Q: What does ML-HSE give for SnBi4Se7 in P-3m1, trigonal?
A: The estimated band gap with spin-orbit coupling is 0.07 eV.